Learned estimates of DFT results for real and hypothetical materials (not first-principles results)

Compound & Space group & Case & Theory & Remark & Result \\
\hline
a-As$_{16}$Si$_{13}$Te$_{40}$Se$_{31}$ & - & - & an ML model of a learned potential & - & density 4.5 g/cm³ \\
barite-type barium chromate & - & (001)-oriented surface, from the bulk band edges & ML-r²SCAN+U & - & ionization energy 7.7 eV \\
a-Ge$_{21}$Te$_{62}$S$_{17}$ & - & - & ML-r²SCAN+rVV10 & a learned potential made the glass & formation energy 0.0 eV/atom \\
La$_{2}$Ni$_{3}$ contact to ZnTe(001) & - & - & ML-DFT-r2SCAN & - & interface energy -1.4 J/m² \\
tetragonal Y$_{2}$Zn$_{5}$Te$_{3}$S$_{5}$ & P4$_{2}$/m & for T = 300 K & ML-r²SCAN+rVV10 & - & isotopically pure lattice thermal conductivity 2.2 W/(m K) \\
a-As$_{22}$Ga$_{10}$Ge$_{5}$S$_{36}$Se$_{27}$ & - & - & ML-DFT-HSE06 & a learned potential made the glass & predicted gap without tail states 2.3 eV \\
P63/mmc NbSe2(0001) on P31c Si3N4(10-10) & - & - & ML-r²SCAN+rVV10 with HSE06 band edges & this method failed a lab check & electron barrier 4.9 eV \\
amorphous Ga16As4S80 & - & - & ML-r²SCAN+rVV10 & a learned potential made the glass & density 2.6 g/cm³ \\